Surrogate-model predictions

hexagonal Nb2AlC(0001)/SiC(111)A (F-43m) interface by ML-r2SCAN+rVV10 (remark: this method failed a lab check: work of separation) => W_sep 5.37 J/m²
monoclinic CoGe(001)/tetragonal AlInAs2(001) [zincblende (100)] interface by ML-r2SCAN+rVV10 (remark: this method failed a lab check: work of separation) => W_sep 2.01 J/m²
monoclinic Ga4GeO8(20-1)/tetragonal Ba2PbO4(001) interface by ML-r2SCAN+rVV10 => W_sep 0.5 J/m²
cubic ScNiBi(110)/monoclinic PbTi3O7(100) interface by ML-r2SCAN+rVV10 => W_sep 1.19 J/m²
cubic TiN(100)/cubic LiZnP(110) interface by ML-r2SCAN+rVV10 (remark: this method failed a lab check: work of separation) => W_sep 0.94 J/m²
hexagonal Ta2AlC(0001)/hexagonal FeSn(0001) interface by ML-r2SCAN+rVV10 => W_sep 4.78 J/m²
orthorhombic SrGd2O4(001)/cubic ZnSe(110) interface by ML-r2SCAN+rVV10 => W_sep 0.57 J/m²
Ir(111)/B-terminated aluminium diboride-type AlB2(0001) interface by ML-r2SCAN+rVV10 (remark: this method has passed no lab check, and failed one on pairs that react) => W_sep 3.72 J/m²
cubic ZrRh3(110)/rhombohedral MoS2(0001) interface by ML-r2SCAN+rVV10 (remark: this method failed a lab check: work of separation) => W_sep 1.87 J/m²
P63/mmc Pt2Si3(0001) on P42/nmc Nb4O5(201) by ML-r2SCAN+rVV10 => W_sep 1.97 J/m²
hexagonal Zr2InN(0001)/cubic ZrRu(110) interface by ML-r2SCAN+rVV10 => W_sep 3.87 J/m²
orthorhombic AuSn4(001)/cubic TiN(100) interface by ML-r2SCAN+rVV10 => W_sep 0.86 J/m²
hexagonal Ni3N(0001)/cubic AgI(111)A interface by ML-r2SCAN+rVV10 (remark: this method failed a lab check: work of separation) => W_sep 1.34 J/m²
P-62m TaN(11-20) on Fm-3m RbF(100) by ML-r2SCAN+rVV10 (remark: this method failed a lab check: work of separation) => W_sep 0.32 J/m²
tetragonal Ta5Si3(110)/cubic Mo(110) interface by ML-r2SCAN+rVV10 => W_sep 5.27 J/m²
tetragonal CuInSe2(103)/cubic GaAs(110) interface by ML-r2SCAN+rVV10 => W_sep 0.77 J/m²